Surrogate-model predictions

Compound; Method; Remark; Interfacial work of separation [J/m^2]
FePd(001) deposited on Bi2O2Te(101); estimated r2SCAN+rVV10; this method failed a lab check: work of separation; 2.23
Ti3Al(20-21) deposited on ScGe(111); estimated r2SCAN+rVV10; -; 3.17